| Crystal | Space group | Case | Functional | Change of net moment [μB] |
|---|---|---|---|---|
| NiTe | P42/m | neutral Ni vacancy, Ni-rich | ML-r2SCAN | 0.00 |
| tetragonal CoFeGe2La | I-4m2, No. 119 | neutral Ge vacancy, Ge-rich | ML-r2SCAN | 0.34 |